Machine-learning estimates, not calculations

According to ML-estimated HSE06, P on the Ga sublattice with a single Cl interstitial as its nearest neighbour in wurtzite GaN has a pair binding energy (P_Ga(0) + Cl_i(-1) → P_Ga–Cl_i(-1)) of 1.33 eV. According to ML-HSE06, the Si_O substitutional defect immediately neighbouring one S atom in place of a host O atom in c-In2O3 (remark: shallow levels aren't counted) has a transition level above valence band (+2/+1) of 2.12 eV. At the ML-estimated HSE06 level, the P-on-Hf substitution and substitutional Be on the Zr site side by side in HfZrO4 in Pc (an ordered alloy) (remark: shallow levels aren't counted) shows a ε(+2/+1) − E_V of 0.77 eV. At the estimated HSE06 level, a nearest-neighbor pair of an extra, interstitial N atom and a Li_i interstitial in α-Al2O3 (remark: shallow levels aren't counted) shows a +2/+1 level relative to the VBM of 2.35 eV. According to surrogate HSE06, an interstitial F atom in the first coordination shell of B occupying one Hf site in monoclinic HfO2 has a neutral-state association energy of 1.84 eV. According to surrogate HSE06, interstitial F and the B-on-C substitution on neighbouring sites in 4H-SiC has a binding energy of the pair in charge state 0 of 1.9 eV. According to ML-HSE06, the Ge_Si substitutional defect paired with Ba on the Si sublattice at nearest-neighbour distance in α-quartz SiO2 has a complex binding energy, Ba_Si(0) + Ge_Si(0) → Ba_Si–Ge_Si(0) of 0.56 eV. At the estimated r2SCAN level, the N_Ni–V_Ni complex in Ni in Fm-3m (fcc) shows a migration barrier of 1.26 eV. At the ML-predicted HSE06 level, Fe on Al's site next to a vacancy of Al in 2H-AlN shows a fixed-charge binding energy (q = -1) of 0.38 eV. According to ML-predicted HSE06, Ag on Si's site next to interstitial Fe in diamond cubic Si in Fd-3m has a binding energy associated with Ag_Si(0) + Fe_i(+1) → Ag_Si–Fe_i(+1) of 0.87 eV. At the estimated HSE06 level, Hf on W's site next to Nb on W's site in bulk 2H-WSe2 shows a binding energy (positive if they attract) (Fermi level at the conduction band's bottom) of -0.99 eV. At the ML-HSE06 level, Ca on Ga's site next to Mo on Ga's site in β-Ga2O3 (remark: shallow levels aren't counted) shows a transition level for +2/+1 relative to the VBM of 1.76 eV. At the ML-HSE06 level, a complex of substitutional Si on the Zr sublattice and a Li_i interstitial in monoclinic ZrO2 shows a defect-pair binding energy for Si_Zr(-2) + Li_i(+1) → Si_Zr–Li_i(-1) of 1.26 eV. At the estimated r2SCAN level, Si migration by the interstitial mechanism in ZnS in F-43m (zinc-blende, charge 0) shows a migration barrier of 0.81 eV.